compound; space group; theory; remark; result
TiSn3F12; P-1, no. 2; ML-DFT (r2SCAN); -; m_e* 10.7 m_0
1T-TaSe2/BiOI monolayer junction; -; ML-r²SCAN+rVV10 with HSE06 band edges; this method failed a lab check; n-type SBH 0.20 eV